Surrogate-model predictions

rutile SnO2, complex of a La atom occupying a Sn lattice site and interstitial Mn
functional: ML-predicted HSE06
pairing energy (> 0 is attractive) for La_Sn⁰ + Mn_i⁺³ ⇌ (La_Sn-Mn_i)⁺³: 1.85 eV

Mg1 O1, complex of a Sb atom occupying a Mg lattice site and a Ti atom occupying a Mg lattice site
functional: ML-predicted HSE06
remark: shallow levels aren't counted
(+4/+3) CTL above the VBM: 2.23 eV